{"compound": "monoclinic AgBr6C6Cs4O4", "space_group": "C2/m", "method": "ML-r2SCAN+rVV10", "mean sound speed [km/s]": 1.4}
{"compound": "monoclinic C10H8OAs6Se2", "space_group": "P21", "method": "ML-r2SCAN+rVV10", "mean sound speed [km/s]": 1.7}
{"compound": "orthorhombic PdPtZr2", "space_group": "Amm2", "method": "ML-r²SCAN", "mean sound speed [km/s]": 2.4}
{"compound": "trigonal AcBi3MnO15PtSr3", "space_group": "P312", "method": "ML-r²SCAN", "mean sound speed [km/s]": 2.7}
{"compound": "cubic AuMgPd2Zr2", "space_group": "Fd-3m", "method": "ML-r²SCAN", "mean sound speed [km/s]": 2.3}
{"compound": "Mg4SbNF8", "space_group": "P63", "method": "ML-r2SCAN+rVV10", "mean sound speed [km/s]": 3.5}
{"compound": "orthorhombic Hf4Mo5Nb5PtRh3", "space_group": "Cmm2", "method": "ML-r²SCAN", "mean sound speed [km/s]": 3.1}
{"compound": "trigonal As4Ca3Co2Li2", "space_group": "P-3m1", "method": "ML-r²SCAN", "mean sound speed [km/s]": 3.5}
{"compound": "rhombohedral BaCo6Mg", "space_group": "R3m", "method": "ML-r²SCAN", "mean sound speed [km/s]": 2.3}
{"compound": "tetragonal As3Ca5GePd4Sr6", "space_group": "P-4m2", "method": "ML-r²SCAN", "mean sound speed [km/s]": 2.5}
{"compound": "triclinic F4H3NPb", "space_group": "P-1", "method": "ML-r2SCAN+rVV10", "mean sound speed [km/s]": 1.8}
{"compound": "LaBO3", "space_group": "Pnma", "method": "ML-r²SCAN", "mean sound speed [km/s]": 3.6}
{"compound": "tetragonal Ti2H24C18S2I3N15", "space_group": "P-4", "method": "ML-r2SCAN+rVV10", "mean sound speed [km/s]": 1.9}
{"compound": "orthorhombic CaGa2In", "space_group": "Pnma", "method": "ML-r²SCAN", "mean sound speed [km/s]": 2.8}
{"compound": "orthorhombic Al4NiSr2Zn", "space_group": "Amm2", "method": "ML-r²SCAN", "mean sound speed [km/s]": 3.5}
{"compound": "trigonal La5Lu3O12", "space_group": "P-3m1", "method": "ML-r²SCAN", "mean sound speed [km/s]": 3.0}
{"compound": "tetragonal BCoLaN", "space_group": "P4/nmm", "method": "ML-r²SCAN", "mean sound speed [km/s]": 3.7}
{"compound": "rhombohedral Sc2SeTe2", "space_group": "R-3m", "method": "ML-r2SCAN+rVV10", "mean sound speed [km/s]": 2.1}
{"compound": "Pt2SiO6", "space_group": "C2/m", "method": "ML-r2SCAN+rVV10", "mean sound speed [km/s]": 3.0}
{"compound": "NaFeGa4O8", "space_group": "Cm", "method": "ML-r2SCAN+U", "mean sound speed [km/s]": 4.1}
{"compound": "Ti6KTa", "space_group": "Pm-3", "method": "ML-r²SCAN", "mean sound speed [km/s]": 2.4}
{"compound": "monoclinic Ca2Pt3Zn", "space_group": "Cm", "method": "ML-r²SCAN", "mean sound speed [km/s]": 2.2}
{"compound": "rhombohedral Al8Sc3Ta", "space_group": "R3m", "method": "ML-r²SCAN", "mean sound speed [km/s]": 5.2}
{"compound": "tetragonal Pd2ScTi3", "space_group": "P4/mmm", "method": "ML-r²SCAN", "mean sound speed [km/s]": 3.1}